GaAs0.4375P0.5625/In0.4375Al0.125Ga0.4375As0.5P0.5 on GaAs(001)
functional: ML-HSE06 + SOC
remark: this method failed a lab check
electron barrier from the first layer into the second: -0.2 eV

InP₀.₃₁₂₅As₀.₆₈₇₅/AlSb heterostructure on InAs(001)
functional: ML-HSE06 + SOC
remark: this method failed a lab check
electron barrier from the first layer into the second: 1.2 eV

MgS0.5625Se0.4375/GaP0.625Sb0.375 on GaAs(110)
functional: ML-HSE06 + SOC
remark: this method failed a lab check
electron barrier from the first layer into the second: -0.2 eV

Zn0.3125Cd0.6875S/ZnSe on InP(001)
functional: ML-HSE06 + SOC
remark: this method failed a lab check
electron barrier from the first layer into the second: 0.4 eV

InP/In₀.₁₈₇₅Al₀.₃₁₂₅Ga₀.₅Sb heterostructure on GaSb(001)
functional: ML-HSE06 + SOC
remark: this method failed a lab check
electron barrier from the first layer into the second: 0.7 eV

Ge/Zn₀.₃₁₂₅Mg₀.₆₈₇₅S₀.₅Se₀.₅ heterostructure on InP(001)
functional: ML-HSE06 + SOC
remark: this method failed a lab check
electron barrier from the first layer into the second: 0.7 eV

Si0.03125Ge0.96875/Si0.125Ge0.875 on Ge(110)
functional: ML-HSE06 + SOC
remark: this method failed a lab check
electron barrier from the first layer into the second: 0.0 eV

Zn₀.₆₈₇₅Mg₀.₃₁₂₅Se₀.₀₆₂₅Te₀.₉₃₇₅/ZnTe₀.₃₇₅Se₀.₆₂₅ heterostructure on GaSb(001)
functional: ML-HSE06 + SOC
remark: this method failed a lab check
electron barrier from the first layer into the second: -0.6 eV

In₀.₁₈₇₅Ga₀.₈₁₂₅As₀.₅₆₂₅P₀.₄₃₇₅/Al₀.₈₁₂₅In₀.₁₈₇₅P heterostructure on Ge(110)
functional: ML-HSE06 + SOC
remark: this method failed a lab check
electron barrier from the first layer into the second: -0.1 eV

AlP/Ga₀.₈₇₅Al₀.₁₂₅As heterostructure on GaAs(110)
functional: ML-HSE06 + SOC
remark: this method failed a lab check
electron barrier from the first layer into the second: 0.3 eV

Si/Ge₀.₇₈₁₂₅Si₀.₂₁₈₇₅ heterostructure on Si₀.₂₅Ge₀.₇₅(001)
functional: ML-HSE06 + SOC
remark: this method failed a lab check
electron barrier from the first layer into the second: 0.7 eV

In₀.₄₃₇₅Al₀.₅₆₂₅As₀.₂₅P₀.₇₅/Ga₀.₂₅Al₀.₇₅As heterostructure on AlAs₀.₅P₀.₅(001)
functional: ML-HSE06 + SOC
remark: this method failed a lab check
electron barrier from the first layer into the second: 0.1 eV